Predictions of a model fitted to DFT for possibly hypothetical materials (not calculations):

With ML-r2SCAN, we obtain for CSr2Ni (space group Pnna) a plasma frequency of 2.4 eV.
With ML-r2SCAN, we obtain for YCoSiN (space group P4/nmm) a plasma frequency of 3.5 eV.
With ML-r2SCAN, we obtain for Pd2Rh4Ga3Ge (space group P-4m2) a plasma frequency of 4.1 eV.
Calculations on Zr4Ga4Cu7Ni9 (space group C2/m) with ML-r2SCAN yield a plasma frequency of 3.1 eV.
With ML-r2SCAN+rVV10, we obtain for La2TeO (space group R-3m) a plasma frequency of 1.9 eV.
With ML-r2SCAN, we obtain for Cr3Se4 (space group P6_3/m) a plasma energy in r2SCAN of 1.5 eV.
With ML-r2SCAN, we obtain for Sb4TeO (space group P2_1/m) a plasma frequency of 2.1 eV.
With ML-r2SCAN, we obtain for Fe2AgZn2Al2 (space group C2/m) a plasma frequency of 4.0 eV.
With ML-r2SCAN, we obtain for Th2Ga9Sn3Pt8 (space group C2/m) a plasma frequency of 3.9 eV.
With ML-r2SCAN, we obtain for Ba3V4In2 (space group C2/m) a plasma frequency of 1.5 eV.
Calculations on La2Co4Cu5Ag (space group C2/m) with ML-r2SCAN yield a plasma frequency of 2.6 eV.
With ML-r2SCAN, we obtain for Sr2AgAl (space group Cmcm) a plasma frequency of 2.9 eV.